Rough figures, taken from calculations and perturbed at random.

With the approximate r2SCAN meta-GGA functional, the metastable transition level above valence band (+5/+4) for Hf on In's site next to N on O's site in bixbyite In2O3 (Ia-3) (remark: Hf_In–N_O(+5) has rearranged away from the named sites; Hf_In–N_O(+5) may not be converged) works out to -0.1 eV.
Evaluating the metastable transition level above valence band (+4/+3) for the complex formed by carbon at the oxygen position and magnesium at the zirconium position (C_{O}–Mg_{Zr}) in monoclinic ZrO2 with approximate r2SCAN meta-GGA gives 2.57 eV.
Our approximate r2SCAN meta-GGA estimate of the metastable transition level above valence band (0/-1) for Sc on Ga's site next to interstitial Ga in wurtzite GaN (P63mc) (remark: the host may rearrange around Sc_Ga–Ga_i(0); the host may rearrange around Sc_Ga–Ga_i(-1)) is about 2.45 eV.
At the approximate r2SCAN meta-GGA level, the metastable transition level above valence band (+3/+2) for the complex formed by aluminum at the zinc position and nitrogen at the oxygen position (Al_{Zn}–N_{O}) in InGaZnO4 (P2/m, modeled as an ordered alloy) is about -0.7 eV.
